Machine-learning estimates, not calculations

{"compound": "cubic BAs", "space_group": "F-43m", "system": "Mg on B's site next to Mo on B's site", "method": "ML-estimated HSE06", "neutral binding energy [eV]": 1.63}
{"compound": "HfSiO4", "space_group": "I41/amd", "system": "Sc_Hf substitutional defect next to the La_Hf substitutional defect", "method": "ML-HSE06", "fixed-charge binding energy for La_Hf(0) + Sc_Hf(-1) → La_Hf–Sc_Hf(-1) [eV]": 0.19}
{"compound": "silicon", "system": "Mg_Si-Cl_i pair", "method": "surrogate HSE06", "fixed-charge binding energy (q = 0) [eV]": 1.58}
{"compound": "4H-SiC", "system": "Sn on the C sublattice with an extra C atom between lattice sites as its nearest neighbour", "method": "ML-HSE06", "binding energy for Sn_C(0) + C_i(-1) → Sn_C–C_i(-1) [eV]": 0.71}